# A fitted model's guesses for possibly hypothetical materials

1. Ba1 Nb2 O11 P2 (space group R3̄c): ML-r2SCAN (remark: without LO-TO splitting) top optical phonon 1163 cm-1
2. PdTe₂/PtSe₂ monolayer contact: ML-r2SCAN+rVV10 with HSE06 band edges (remark: this method failed a lab check) electron barrier 0.75 eV
3. Mg₂GeO₄ (111) (Fd3̄m) on top of MoO₃ (100) (Pnma): ML-r2SCAN+rVV10 with HSE06 band edges valence offset (film less substrate) 0.66 eV
4. Al3 C2 O5 Sc3 (space group P6₃/mmc), at 300 K: ML-r2SCAN isotopically pure lattice thermal conductivity 16.7 W/(m K)
5. WB₂ (0001) (P6₃/mmc)/CaHBr (001) (P4/nmm) interface: ML-r2SCAN+rVV10 with HSE06 band edges (remark: this method failed a lab check) electron barrier 1.27 eV
6. GdSi₂/6H-SiC (0001̄): ML-r2SCAN interface energy 1.53 J/m²
7. Cd (0001)/α-silicon nitride-structured Si₃N₄ (101̄0): ML-r2SCAN+rVV10 (remark: this method failed a lab check) work of separation 1.30 J/m²
8. Ba1 Cd1 Rh1 (space group Pnma), (210) slab: ML-r2SCAN surface energy 0.62 J/m2